Estimated by a model fitted to DFT

ML-estimated hybrid DFT (HSE06) run on IGZO (InGaZnO4) (space group P2/m, No. 10), complex formed by a Ge-for-In substitution and a Si-for-O substitution, compositionally ordered alloy finished: binding energy Eb for (Ge_In–Si_O)^{+5} from Ge_In^{+1} + Si_O^{+4} (positive if bound) = -0.52 eV